Approximate values: calculated results with some random noise added.

With the approximate r2SCAN+rVV10 with HSE06 band edges functional, the valence-band offset (SnS minus LaOI) for 1L-LaOI/1L-SnS (remark: this method failed a lab check: barrier for holes) works out to 1.6 eV.
For Mo0.25W0.75Se2 on MoSeS (remark: this method failed a lab check: barrier for holes), approximate r2SCAN+rVV10 with HSE06 band edges gives the valence-band offset (MoSeS minus Mo$_{0.25}$W$_{0.75}$Se$_2$) as -0.8 eV.
When 1L-BiOCl/1L-MoTe$_2$ (remark: this method failed a lab check: barrier for holes) is treated with approximate r2SCAN+rVV10 with HSE06 band edges, the valence-band offset (MoTe$_2$ minus BiOCl) is 2.70 eV.
Density functional theory with approximate r2SCAN+rVV10 with HSE06 band edges puts the valence-band offset (WTe$_2$ minus GaS) for 1L-GaS/1L-WTe$_2$ (remark: this method failed a lab check: barrier for holes) at 1.99 eV.
The valence-band offset (ZrSSe minus Mo$_{0.75}$W$_{0.25}$S$_2$) that approximate r2SCAN+rVV10 with HSE06 band edges assigns to 1L-W$_{0.25}$Mo$_{0.75}$S$_2$/1L-ZrSSe (remark: this method failed a lab check: barrier for holes) is -0.1 eV.
For ZrSSe on SiH (remark: unreliable, as it has next to no gap; this method failed a lab check: barrier for holes), the valence-band offset (SiH minus ZrSSe) expected from approximate r2SCAN+rVV10 with HSE06 band edges is 1.13 eV.
Modelling 1L-LaOCl/1L-WSe$_2$ (remark: this method failed a lab check: barrier for holes) with approximate r2SCAN+rVV10 with HSE06 band edges, one finds that the valence-band offset (WSe$_2$ minus LaOCl) is about 2.65 eV.
The approximate r2SCAN+rVV10 with HSE06 band edges value of the valence-band offset (PtTe$_2$ minus SnS) for 1L-SnS/1L-PtTe$_2$ (remark: this method failed a lab check: barrier for holes) is about 1.1 eV.
Q: What is the approximate r2SCAN+rVV10 with HSE06 band edges valence-band offset (BiI$_3$ minus MoSeTe) for 1L-MoSeTe/1L-BiI$_3$ (remark: this method failed a lab check: barrier for holes)? A: about -1.4 eV.
Based on approximate r2SCAN+rVV10 with HSE06 band edges, the valence-band offset (Mo$_{0.25}$W$_{0.75}$S$_2$ minus MoTeSe) for 1L-MoTeSe/1L-W$_{0.75}$Mo$_{0.25}$S$_2$ (remark: this method failed a lab check: barrier for holes) is estimated at -0.07 eV.
If approximate r2SCAN+rVV10 with HSE06 band edges is used for 1L-MoTeS/1L-MoS$_2$ (remark: this method failed a lab check: barrier for holes), the resulting valence-band offset (MoS$_2$ minus MoTeS) is -0.31 eV.
Within approximate r2SCAN+rVV10 with HSE06 band edges, the valence-band offset (Mo$_{0.75}$W$_{0.25}$S$_2$ minus ZrSeS) for 1L-ZrSeS/1L-W$_{0.25}$Mo$_{0.75}$S$_2$ (remark: this method failed a lab check: barrier for holes) comes to 0.43 eV.
The value we adopt for the approximate r2SCAN+rVV10 with HSE06 band edges valence-band offset (WTeS minus BN) of 1L-BN/1L-WTeS (remark: this method failed a lab check: barrier for holes) is about 1.20 eV.
